ML estimates for known or invented materials (not simulated directly):

| compound | theory | unrelaxed W_sep [J m⁻²] |
|---|---|---|
| single-layer ZrNCl supported on RhTe2 | ML-r2SCAN+rVV10 | 0.22 |
| single-layer BiOCl supported on CoSi2(111) | ML-r2SCAN+rVV10 | 0.26 |